Machine-learning estimates, not calculations

With estimated HSE06, we obtain for the 1NN complex of Si occupying one In site with the K-on-Ga substitution in In0.5Ga0.5As, with In and Ga in alternate (001) planes (the real alloy is mostly random) a binding energy of the pair in charge state +1 of 0.65 eV. Calculations on the first-neighbour pair formed by Cu at a site normally held by Be and one Ag atom in place of a host Be atom in wurtzite BeO with ML-predicted HSE06 yield a charge-conserving binding energy for Ag_Be(-1) + Cu_Be(0) → Ag_Be–Cu_Be(-1) of 0.4 eV. Calculations on the first-neighbour pair formed by an interstitial Cu atom and substitutional N on the O site in monoclinic ZrO2 with ML-HSE06 (remark: shallow levels aren't counted) yield a +1/0 level relative to the VBM of 2.54 eV. With ML-estimated HSE06, we obtain for substitutional La on the Hf site next to P substituting for O in HfO2 (Pca21) a binding energy (positive if they attract) (Fermi level at the conduction band's bottom) of -0.15 eV. With ML-predicted HSE06, we obtain for Cu at a site normally held by Si and Si at an interstitial site side by side in silicon a E_B (neutral) of 3.78 eV. Calculations on Sc substituting for C immediately neighbouring Cl on the Si sublattice in 4H-SiC with estimated HSE06 yield a complex binding energy, Cl_Si(+1) + Sc_C(0) → Cl_Si–Sc_C(+1) of 2.88 eV. Calculations on B_i^0 in GeO2 (P3121) (α-quartz) with ML-predicted HSE06 yield an energy barrier for diffusion (excluding formation) of 1.96 eV. With surrogate r2SCAN, we obtain for migration of interstitial Cl in Ge (Fd-3m) (diamond-cubic, charge -1) an activation energy for migration of 1.16 eV. Calculations on interstitial Be diffusion in BN (F-43m) (zinc-blende, charge +2) with ML-predicted r2SCAN yield a migration energy of 1.19 eV. With ML-predicted HSE06, we obtain for a single Y atom replacing Al in the first coordination shell of an extra N atom between lattice sites in θ-Al2O3 (C2/m) a binding energy (positive if they attract) (between neutral defects) of 0.22 eV. With ML-predicted HSE06, we obtain for Cl on S's site next to O on S's site in 2H-MoS2 (P63/mmc) a binding energy with the Fermi level at the valence band's top of 0.16 eV. Calculations on the +2 state of Re on interstitial sites in orthorhombic YF3 with estimated r2SCAN yield a migration energy of 1.88 eV. With ML-r2SCAN, we obtain for S_O–V_O pair [+2] in SnO (tetragonal) a migration energy of 1.49 eV. With ML-predicted HSE06, we obtain for a Lu atom occupying a La site next to a Cr atom at an interstitial site in hexagonal La2O3 (P-3m1) (remark: shallow levels aren't counted) a +4/+3 transition level relative to the CBM (downward) of 3.88 eV. Calculations on Sb on Ga's site next to Y on Ga's site in zinc-blende GaAs (F-43m) with ML-HSE06 (remark: shallow levels aren't counted) yield a (+2/+1) level measured from the valence band maximum of 1.35 eV. With ML-estimated HSE06, we obtain for the nearest-neighbour configuration of a single W atom replacing Hf and a single La atom replacing Si in HfSiO4 (I41/amd) a binding energy (positive if they attract) (La_Si(-1) + W_Hf(-3) → La_Si–W_Hf(-4)) of -0.31 eV. Calculations on mobile interstitial Cu in charge state +2 in MgO (Fm-3m) (rock-salt) with ML-r2SCAN yield an energy barrier for diffusion (excluding formation) of 0.68 eV. With ML-r2SCAN, we obtain for Sb in interstitial configuration carrying total charge +5 in rhombohedral LiTaO3 a rate-limiting migration barrier of 3.49 eV. Calculations on a Co interstitial beside C in place of one Si atom in zinc-blende SiGe (an ordered alloy) with surrogate HSE06 yield a binding energy (positive if they attract) (Fermi level at the valence band's top) of 0.1 eV. With estimated HSE06, we obtain for substitutional Ca on the Zn site next to an empty O lattice site in InGaZnO4 (P2/m) (an ordered alloy) a binding energy (positive if they attract) (Ca_Zn(0) + v_O(0) → Ca_Zn–v_O(0)) of -0.03 eV. Calculations on Si on the N sublattice in the first coordination shell of Se substituting for N in wurtzite AlN (P63mc) with ML-HSE06 yield a binding energy (positive if they attract) (Fermi level at mid-gap) of 0.67 eV. Calculations on the B_In substitutional defect directly beside Y on the In sublattice in zinc-blende InP with ML-predicted HSE06 yield a binding energy (positive if they attract) (between neutral defects) of 0.12 eV. Calculations on a complex of In substituting for Zn and a Se vacancy in zinc-blende ZnSe with ML-predicted HSE06 yield a binding energy of the pair in charge state +3 of -0.8 eV. With surrogate HSE06, we obtain for the W vacancy directly beside Ga at a site normally held by W in 2H-WSe2 (remark: shallow levels aren't counted) a 0/-1 level, VBM-referenced of 0.42 eV. With ML-estimated HSE06, we obtain for the 1NN complex of Ag occupying one Si site with the C_Si substitutional defect in alpha-quartz SiO2 (P3221) (remark: shallow levels aren't counted) an energy of the 0/-1 transition above the valence band top of 1.95 eV. With estimated HSE06, we obtain for Mo on the In sublattice immediately neighbouring the Mo_In substitutional defect in bixbyite In2O3 (Ia-3) (remark: shallow levels aren't counted) a +4/+3 thermodynamic level below the CBM of 1.01 eV. With surrogate HSE06, we obtain for P at an O site beside Al in place of one Hf atom in Hf0.5Zr0.5O2 in hafnia's polar orthorhombic form, with Hf and Zr in alternate (001) planes a neutral binding energy of 3.11 eV. With ML-estimated HSE06, we obtain for P substituting for N immediately neighbouring a single Nb atom replacing Si in β-Si3N4 (remark: shallow levels aren't counted) a ε(+1/0) − E_V of 3.08 eV. With estimated HSE06, we obtain for C on the N site paired with a Cu interstitial in wurtzite GaN (P63mc) a binding energy (positive if they attract) (C_N(0) + Cu_i(+2) → C_N–Cu_i(+2)) of 0.81 eV. Calculations on interstitial nitrogen next to interstitial vanadium in β-Ga₂O₃ with ML-predicted HSE06 hybrid DFT yield a binding energy (positive if they attract) (Fermi level at mid-gap) of 1.32 eV. With surrogate HSE06, we obtain for a vacant P site directly beside La occupying one Ga site in cubic GaP a complex binding energy, La_Ga(0) + v_P(-3) → La_Ga–v_P(-3) of 1.24 eV. With ML-predicted HSE06, we obtain for the interstitial Nb atom in charge state +5 in fluorite CaF2 a hopping barrier for long-range diffusion of 2.96 eV.